# Properties predicted by machine learning for known or invented materials (not first-principles results)

Compound	Space group	Method	C12 [GPa]
Al3Ni2	I4/mmm	ML-r2SCAN	111
Cu6RuAg5	Cmmm	ML-r2SCAN	86
CoPd3Pt4	I4/mmm	ML-r2SCAN	180
NiO8Pt3Sr	R-3m	ML-r²SCAN+U	92
P2PtZr	Cmcm	ML-r2SCAN	104
PtSSe	C2/m	ML-r²SCAN+rVV10	21
ClH2HoO2	P21/m	ML-r²SCAN+rVV10	46
Al2Fe2NbTi2V	Pmmn	ML-r2SCAN	77
BiGeSe6Si	Fdd2	ML-r²SCAN+rVV10	14
CrCu4Fe3Si	Cm	ML-r2SCAN	115
Sc2SeTl	P63/mmc	ML-r2SCAN	43
Ba2ZnAl2	Fdd2	ML-r2SCAN	17